At the ML-DFT-r2SCAN level, SnCuScC (space group P6$_3$mc) shows a R at λ = 633 nm of 55.4 %.
At the ML-DFT-r2SCAN level, InMnRh$_2$ (space group R3m) shows a R at λ = 633 nm of 55.0 %.